Estimates for ideal, clean interfaces

At the ML-r2SCAN+rVV10 level, Ta$_{2}$N(10$\bar{1}$0) on BiI$_{3}$(01$\bar{1}$2) (remark: this method failed a lab check: work of separation) shows a work of separation of 2.06 J/m².
At the ML-r2SCAN+rVV10 level, ZnTe(100) on LiRhO$_{2}$(10$\bar{1}$4) shows a work of separation of 1.15 J/m².
According to ML-r2SCAN+rVV10, BaZnO$_{2}$(01$\bar{1}$2) on MgSiAs$_{2}$(101) has a work of separation of 1.5 J/m².
According to ML-r2SCAN+rVV10, Fm-3m ScSb(100) on Pm-3m KMgH3(110) (remark: this method failed a lab check: work of separation) has a work of separation of 0.97 J/m².
According to ML-r2SCAN+rVV10, Cu$_{3}$Al(001) on LaPb$_{3}$(110) has a work of separation of 1.82 J/m².
According to ML-r2SCAN+rVV10, Fm-3m PbF2(111) on P63mc CdSe(0001)B has a work of separation of 0.59 J/m².
According to ML-r2SCAN+rVV10, Imma BaPbO3(100) on Ima2 Ca2Al2O5(010) has a work of separation of 1.79 J/m².
According to ML-r2SCAN+rVV10, Sc$_{3}$InN(110) on MgF$_{2}$(100) (remark: this method failed a lab check: work of separation) has a work of separation of 1.06 J/m².
According to ML-r2SCAN+rVV10, P63mc AlN(11-20) on P63mc ZnO(11-20) has a work of separation of 4 J/m².
According to ML-r2SCAN+rVV10, LaPb$_{3}$(110) on orthorhombic SrZrO$_{3}$(001) (remark: this method failed a lab check: work of separation) has a work of separation of 1.05 J/m².
At the ML-r2SCAN+rVV10 level, InP(100) on RbI(100) shows a work of separation of 0.3 J/m².
At the ML-r2SCAN+rVV10 level, AlB$_{2}$(0001) on bcc W(110) shows a work of separation of 5.07 J/m².
At the ML-r2SCAN+rVV10 level, FeNi$_{3}$(110) on RuO$_{2}$(100) shows a work of separation of 3.15 J/m².
At the ML-r2SCAN+rVV10 level, Rb$_{2}$O(100) on MgF$_{2}$(100) shows a work of separation of 0.25 J/m².
At the ML-r2SCAN+rVV10 level, Mo$_{3}$Ga(110) on Al(100) shows a work of separation of 4.61 J/m².
At the ML-r2SCAN+rVV10 level, PrPt$_{2}$(110) on ZnAl$_{2}$Se$_{4}$(001) (remark: this method failed a lab check: work of separation) shows a work of separation of 1.89 J/m².
At the ML-r2SCAN+rVV10 level, Tc(0001) on Ag$_{2}$F(01$\bar{1}$1) shows a work of separation of 2.53 J/m².
According to ML-r2SCAN+rVV10, P4mm BaTiO3(100) on Pm-3m PbTiO3(100) has a work of separation of 2.45 J/m².
According to ML-r2SCAN+rVV10, RuAl(111) on CoSi$_{2}$(111) has a work of separation of 4.72 J/m².
According to ML-r2SCAN+rVV10, Ba$_{2}$ZnAs$_{2}$(010) on BaNiF$_{6}$(11$\bar{2}$0) has a work of separation of 2 J/m².
At the ML-r2SCAN+rVV10 level, Fm-3m CdF2(110) on Pna21 ZnGeN2(100) shows a work of separation of 1.77 J/m².
According to ML-r2SCAN+rVV10, ScSi(111) on wurtzite CuI(10$\bar{1}$0) (remark: this method failed a lab check: work of separation) has a work of separation of 1.08 J/m².
According to ML-r2SCAN+rVV10, MgTa$_{2}$O$_{6}$(100) on CaTe(100) has a work of separation of 0.91 J/m².
According to ML-r2SCAN+rVV10, ZrSiO$_{4}$(100) covered by La(111) (remark: this method failed a lab check: a work of adhesion's change between two substrates) has a work of separation of 1.56 J/m².
At the ML-r2SCAN+rVV10 level, Cr$_{3}$Si(100) on bcc W(110) shows a work of separation of 5.1 J/m².
At the ML-r2SCAN+rVV10 level, RuSe$_{2}$(100) on PtAs$_{2}$(100) shows a work of separation of 2 J/m².
According to ML-r2SCAN+rVV10, Ni$_{3}$Ge(111) on Cr$_{2}$AlC(0001) has a work of separation of 4.81 J/m².
According to ML-r2SCAN+rVV10, Mo$_{3}$Te$_{4}$(10$\bar{1}$1) on NbGe$_{2}$(10$\bar{1}$1) has a work of separation of 1.17 J/m².
According to ML-r2SCAN+rVV10, TiRe(110) on B$_{6}$O(01$\bar{1}$2) (remark: this method failed a lab check: work of separation) has a work of separation of 4.53 J/m².
At the ML-r2SCAN+rVV10 level, ZnF$_{2}$(100) covered by Pb(111) (remark: this method has passed no lab check, and failed one on pairs that react) shows a work of separation of 0.37 J/m².
At the ML-r2SCAN+rVV10 level, YGa$_{2}$(10$\bar{1}$1) on MgI$_{2}$(0001) (remark: this method failed a lab check: work of separation) shows a work of separation of 0.25 J/m².
At the ML-r2SCAN+rVV10 level, R-3c Ni3C(10-14) on Pm-3n Mo3Si(100) shows a work of separation of 4.98 J/m².